Rough figures, taken from calculations and perturbed at random

{"formula": "wurtzite AlN", "case": "V_N defect in the first coordination shell of the Ga_Al substitutional defect", "xc": "approximate HSE06", "binding energy (positive if they attract) (Ga_Al(0) + v_N(0) → Ga_Al–v_N(0)) [eV]": 0.26}
{"formula": "silicon", "case": "interstitial C next to interstitial F", "xc": "approximate HSE06", "energy gain upon C_i(0) + F_i(-1) → C_i–F_i(-1) [eV]": 1.67}
{"formula": "cubic BAs", "sg": "F-43m", "case": "Si on As's site next to Si on B's site", "xc": "approximate HSE06", "charge-conserving binding energy for Si_As(-1) + Si_B(+1) → Si_As–Si_B(0) [eV]": 0.95}
{"formula": "anatase (TiO2)", "case": "Ti vacancy with a single O vacancy as its nearest neighbour", "xc": "approximate HSE06", "charge-conserving binding energy for v_O(+2) + v_Ti(-4) → v_O–v_Ti(-2) [eV]": 1.48}
{"formula": "monoclinic HfO2", "sg": "P21/c", "case": "first-neighbour pair formed by substitutional Sc on the Hf site and Nb substituting for Hf", "xc": "approximate HSE06", "defect-pair binding energy for Nb_Hf(+1) + Sc_Hf(-1) → Nb_Hf–Sc_Hf(0) [eV]": -0.04}
{"formula": "wurtzite GaN", "case": "Al on Ga's site next to Fe on Ga's site", "xc": "approximate HSE06", "defect-pair binding energy for Al_Ga(0) + Fe_Ga(-1) → Al_Ga–Fe_Ga(-1) [eV]": 0.2}
{"formula": "bulk hexagonal BN", "case": "H interstitial as a nearest neighbour of interstitial H", "xc": "approximate HSE06", "pair binding energy for a Fermi level at the conduction band's bottom [eV]": -0.5}
{"formula": "bixbyite Sc2O3", "case": "1NN complex of the V_O defect with a single Si atom replacing Sc", "xc": "approximate HSE06", "binding energy for Si_Sc(+1) + v_O(+2) → Si_Sc–v_O(+3) [eV]": 1.01}
{"formula": "4H-SiC", "sg": "P63mc", "case": "S_C-H_i complex", "xc": "approximate HSE06", "remark": "S_C–H_i(+3) is lower with its parts further apart", "binding energy (Fermi level at the valence band's top) [eV]": -0.77}
{"formula": "InGaZnO4", "sg": "P2/m", "case": "aluminum replacing a gallium atom next to a gallium vacancy, an ordered alloy", "xc": "approximate HSE06", "remark": "the host may rearrange around Al_Ga–v_Ga(0); Al_Ga–v_Ga can rearrange into a lower defect; the host may rearrange around v_Ga(0); v_Ga can rearrange into a lower defect", "binding energy (positive if they attract) (Al_Ga(0) + v_Ga(0) → Al_Ga–v_Ga(0)) [eV]": 0.36}
{"formula": "α-quartz SiO2", "sg": "P3221", "case": "Hf on the Si sublattice with Al at a site normally held by Si as its nearest neighbour", "xc": "approximate HSE06", "remark": "the host may rearrange around Al_Si–Hf_Si(+1)", "energy gain upon Al_Si(+1) + Hf_Si(0) → Al_Si–Hf_Si(+1) [eV]": 0.17}
{"formula": "α-Al2O3", "case": "Cl_O substitution next to the Al vacancy", "xc": "approximate HSE06", "remark": "Cl_O–v_Al can rearrange into a lower defect; v_Al can rearrange into a lower defect", "binding energy (positive if they attract) (between neutral defects) [eV]": 9.3}
{"formula": "Si2N2O", "sg": "Cmc21", "case": "first-neighbour pair formed by a vacancy left by a missing O atom and a single Al atom replacing Si", "xc": "approximate HSE06", "binding energy (attraction positive) for Al_Si(-1) + v_O(+2) → Al_Si–v_O(+1) [eV]": 2.31}
{"formula": "quartz-type GeO2", "case": "Al_Ge-H_i pair", "xc": "approximate HSE06", "binding energy (attraction positive) for Al_Ge(0) + H_i(+1) → Al_Ge–H_i(+1) [eV]": 0.37}
{"formula": "beta-Ga2O3", "case": "In_Ga-V_O pair", "xc": "approximate HSE06", "binding energy with the Fermi level at the conduction band's bottom [eV]": 0.14}
{"formula": "beta-Si3N4", "case": "Ti_Si-V_N pair", "xc": "approximate HSE06", "binding energy, neutral complex from neutral partners [eV]": 1.64}
{"formula": "zinc-blende GaAs", "case": "N on the As site next to N in place of one As atom", "xc": "approximate HSE06", "binding energy evaluated at mid-gap [eV]": 0.16}
{"formula": "cuprite Cu2O", "case": "Cl on O's site next to Zn on Cu's site", "xc": "approximate HSE06", "binding energy (Fermi level at mid-gap) [eV]": 0.45}
{"formula": "germanium", "case": "Bi on Ge's site next to C on Ge's site", "xc": "approximate HSE06", "fixed-charge binding energy for Bi_Ge(+1) + C_Ge(0) → Bi_Ge–C_Ge(+1) [eV]": -0.27}
{"formula": "fluorite CaF2", "case": "O on the F site paired with a F interstitial", "xc": "approximate HSE06", "remark": "O_F–F_i(+1) has rearranged away from the named sites; the host may rearrange around O_F(+1)", "defect-pair binding energy for O_F(+1) + F_i(0) → O_F–F_i(+1) [eV]": 1.79}
{"formula": "zinc-blende InP", "case": "one N atom in place of a host P atom directly beside the In monovacancy", "xc": "approximate HSE06", "remark": "N_P–v_In(0) can rearrange into a lower defect; the host may rearrange around N_P–v_In(0); N_P–v_In can rearrange into a lower defect; v_In(0) can rearrange into a lower defect; the host may rearrange around v_In(0); v_In can rearrange into a lower defect", "neutral complex dissociation energy [eV]": 0.44}
{"formula": "tetragonal SnO", "case": "F on O's site next to a vacancy of O", "xc": "approximate HSE06", "pair binding energy (F_O(+1) + v_O(+2) → F_O–v_O(+3)) [eV]": -0.64}
{"formula": "Hf0.5Zr0.5O2 in hafnia's polar orthorhombic form, with Hf and Zr in alternate (001) planes", "case": "magnesium in place of one hafnium atom paired with tantalum replacing a hafnium atom", "xc": "approximate HSE06", "binding energy for Mg_Hf(-2) + Ta_Hf(+1) → Mg_Hf–Ta_Hf(-1) [eV]": 0.19}
{"formula": "wurtzite ZnO", "case": "Al_Zn-Cu_Zn complex", "xc": "approximate HSE06", "binding energy when E_F lies at the valence band's top [eV]": -0.36}